Machine-learning estimates for known or invented materials

Crystal	Space group	Theory	Daylight through a 10 nm film [%]
La24ZnGa3Sn8	Pmmn	ML-DFT-r2SCAN	25
rhombohedral ordered Sc$_{2}$BiTe$_{0.75}$S$_{0.25}$	R-3m	ML-DFT-r2SCAN	37
orthorhombic TiAg$_{16}$	Cmcm	ML-DFT-r2SCAN	25
cubic CoGeMg$_{4}$	Pm-3n	ML-DFT-r2SCAN	21
orthorhombic Ba$_{3}$Li$_{9}$Sn$_{3}$Ru$_{17}$	Pmmn	ML-DFT-r2SCAN	22
orthorhombic RhCu$_{3}$H	Imma	ML-DFT-r2SCAN	26
rhombohedral ScMoAu$_{2}$	R-3m	ML-r²SCAN+rVV10	19
orthorhombic ordered CaMg$_{0.5}$Zn$_{2.5}$	Cmcm	ML-DFT-r2SCAN	33